## LiKO (C2), T = 300 K
ML-r2SCAN results
heat capacity at constant volume (Cv): 2.25 MJ/(m³ K)

## YLiO3 (Pbcm), at 300 K
ML-r2SCAN results
heat capacity at constant volume (Cv): 2.92 MJ/(m³ K)

## Ti11LaO20 (R-3), T = 300 K
ML-r2SCAN+U results
heat capacity at constant volume (Cv): 2.81 MJ/(m³ K)

## RuGe2 (Pnma), at 300 K
ML-r2SCAN results
heat capacity at constant volume (Cv): 2.41 MJ/(m³ K)